Approximate values from a learned model for materials that may not exist (not calculations):

1. BrCdAlCl₆ in P3̄1c: ML-r²SCAN+U shifted to the HSE06 gap Δn(λ → ∞) 0.144
2. ordered Ca₀.₅Sr₀.₅Si in Amm2: ML-r2SCAN interband imaginary permittivity ε″ at 1.5 eV 6.6
3. SrYAl3Au2 in I4/mmm: ML-r2SCAN imaginary permittivity ε″ at 633 nm 16.7
4. HgAsPdPt₄ in P4/mmm: ML-r2SCAN interband imaginary permittivity ε″ at 1.5 eV 35.1